Compound & Space group & Functional & Result \\
\hline
Cd$_5$(AlO$_3$)$_2$F$_4$ & P2$_1$/c, No. 14 & ML-hybrid DFT (HSE06) & total magnetic moment per atom 0.00 μB/atom \\
NdSF & Pmn2$_1$, No. 31 & ML-DFT (r2SCAN) & splitting of the top two valence bands 0.06 eV \\